Estimates, from a fitted model

Columns: ML-estimated formation enthalpy [eV per atom]; ML-estimated Debye temperature θ_D [kelvins]; ML-estimated room-temperature thermal conductivity [W/(cm K)]
Ba12Be17O29 is -3.09 420 0.0386
SrFe(SiS3)2 is -1.20 300 0.0132
Cd2O (Pn-3m, #224) is -0.70 190 0.110
Y1.83V0.17O3 is -3.82 500 0.053
MnClO4 is -0.75 290 0.0306
Co15Si4 is -0.26 430 0.173
LiClO3 is -0.78 350 0.0171
Cs3Sb0.58Bi1.42Cl9 is -1.61 150 0.00299